Surrogate-model predictions

We ran estimated r2SCAN+rVV10 on Pm-3m KTaO3(110) on top of Pnma SrZrO3(001) and found that its work of separation per unit area is 3 J/m².

When Fd-3m LaRh2(100) on I4/mmm BaO2(001) is calculated with estimated r2SCAN+rVV10 (remark: this method failed a lab check: work of separation), the work of separation per unit area is 2.92 J/m².

When Fm-3m Al(111) on top of Cc Cu2SiS3(010) is calculated with estimated r2SCAN+rVV10 (remark: this method failed a lab check: work of separation), the work of separation per unit area is 0.92 J/m².

We ran estimated r2SCAN+rVV10 on Fdd2 Ba3P4(110) on top of Fm-3m Li2O(111) and found that its work of separation per unit area is 0.32 J/m².

We ran estimated r2SCAN+rVV10 on Fm-3m Al(111) on top of I-42d AgAlS2(103) (remark: this method failed a lab check: work of separation) and found that its work of separation per unit area is 1.03 J/m².

When C2/c Cu6Sn5(001) on top of Pm-3m TiRu(110) is calculated with estimated r2SCAN+rVV10, the work of separation per unit area is 2.98 J/m².

We ran estimated r2SCAN+rVV10 on P63/mmc Mg(10-11) on top of P-3m1 BaMg2Sb2(10-11) (remark: this method failed a lab check: work of separation) and found that its work of separation per unit area is 0.65 J/m².

When Fm-3m Pt(111) on top of R-3 YI3(0001) is calculated with estimated r2SCAN+rVV10 (remark: this method failed a lab check: work of separation), the work of separation per unit area is 0.59 J/m².

We ran estimated r2SCAN+rVV10 on Cmcm CrB(010) on top of Fm-3m NaCl(100) (remark: this method failed a lab check: work of separation) and found that its work of separation per unit area is 0.55 J/m².

When P-6m2 MoC(11-20) on top of Pnnm InS(010) is calculated with estimated r2SCAN+rVV10 (remark: this method failed a lab check: work of separation), the work of separation per unit area is 2.29 J/m².

When P63/mmc WB2(10-12) on top of P63/mmc V2GaC(0001) is calculated with estimated r2SCAN+rVV10, the work of separation per unit area is 5.22 J/m².

When Fm-3m Rh(111) on R-3m PdCoO2(01-15) is calculated with estimated r2SCAN+rVV10, the work of separation per unit area is 3 J/m².

We ran estimated r2SCAN+rVV10 on a Pb(001)/NbSi2(11−21) (C40 structure) stack (remark: this method has passed no lab check, and failed one on pairs that react) and found that its interface separation energy is 1.44 J/m².

We ran estimated r2SCAN+rVV10 on a Fe(110)/Al-terminated AlB2(0001) (aluminium diboride structure) stack (remark: this method has passed no lab check, and failed one on pairs that react) and found that its interface separation energy is 4.39 J/m².

We ran estimated r2SCAN+rVV10 on P-62m TaN(10-10) on top of F-43m ZnS(110) (remark: this method failed a lab check: work of separation) and found that its work of separation per unit area is 2.39 J/m².

We ran estimated r2SCAN+rVV10 on I4/mcm Ta2Si(101) on Fm-3m HoAs(100) and found that its work of separation per unit area is 2.09 J/m².